Neural-network predictions for possibly hypothetical materials:

compound  symmetry  case  method  remark  transition level above valence band (+1/0) [eV]
cubic zinc beryllium selenide (ZnBe3Se4)  P-43m, no. 215  Zn-site Cr  ML-HSE  further charges may be stable  0.61